Surrogate-model predictions

Within surrogate hybrid DFT (HSE06), a defect pair of the Li interstitial and a substitutional C impurity at the Al site in alpha-Al$_2$O$_3$ [R$\bar{3}$c] (remark: shallow levels aren't counted) is found to have a (2−/3−) charge transition level above the VBM of 6.81 eV.

Within estimated hybrid DFT (HSE06), a defect pair of a Si vacancy defect and a substitutional Ca impurity at the Si site in zinc-blende SiC (remark: shallow levels aren't counted) is found to have a (−/2−) charge transition level above the VBM of 1.75 eV.

Within ML-estimated hybrid DFT (HSE06), a defect pair of the Co interstitial and a substitutional Ti impurity at the Hf site in ferroelectric orthorhombic HfO$_2$ (remark: shallow levels aren't counted) is found to have a (2−/3−) charge transition level above the VBM of 5.44 eV.

Within ML-hybrid DFT (HSE06), Si on Zr's site next to interstitial Cl in monoclinic ZrO2 [P21/c] (remark: shallow levels aren't counted) is found to have a (0/−) charge transition level above the VBM of 3.58 eV.

Within ML-estimated hybrid DFT (HSE06), a defect pair of the Cr interstitial and a N substitutional in c-Si (remark: shallow levels aren't counted) is found to have a (+/0) charge transition level above the VBM of 0.23 eV.